Estimated by a model fitted to DFT

Calculations on Li on Hf's site next to Li on Hf's site in monoclinic HfO2 (P21/c) with ML-predicted HSE06 hybrid DFT (remark: shallow levels aren't counted) yield an ε(4-/3-) − Ev of 2.17 eV. With ML-HSE06 hybrid DFT, we obtain for Ca on Si's site next to interstitial Be in Si2N2O (Cmc21) a pairing energy ((Ca(Si)–Be(i))[2+] from Ca(Si)[0] + Be(i)[2+], positive = bound) of 1.65 eV. Calculations on migration of the B interstitial in α-quartz silicon(IV) oxide (net charge 0) with surrogate r2SCAN meta-GGA yield a migration barrier of 1.44 eV. Calculations on a Sc dopant on a Zr site next to N at an interstitial site (Sc(Zr)–N(i)) in monoclinic zirconium(IV) oxide with ML-HSE06 hybrid DFT (remark: shallow levels aren't counted) yield an ε(0/+) − Ev of 2.25 eV. With ML-estimated HSE06 hybrid DFT, we obtain for a Fe dopant on an Al site next to a Te dopant on a N site (Fe(Al)–Te(N)) in wurtzite aluminium nitride (P63mc) a pairing energy ((Fe(Al)–Te(N))[2+] from Fe(Al)[0] + Te(N)[2+], positive = bound) of 1.15 eV. With ML-estimated r2SCAN meta-GGA, we obtain for F-vacancy-assisted migration of F-site As in fluorite-type calcium difluoride (singly positive) a migration barrier of 2.09 eV. With ML-estimated HSE06 hybrid DFT, we obtain for an Al dopant on a Ti site next to an As dopant on a Ti site (Al(Ti)–As(Ti)) in tetragonal strontium titanium trioxide (I4/mcm) a pairing energy (neutral pair from neutral constituents, positive = bound) of 2.86 eV. With ML-estimated HSE06 hybrid DFT, we obtain for a C dopant on a N site next to a Na dopant on a Si site (C(N)–Na(Si)) in beta-trisilicon tetranitride a pairing energy ((C(N)–Na(Si))[4-] from C(N)[-] + Na(Si)[3-], positive = bound) of -2.25 eV.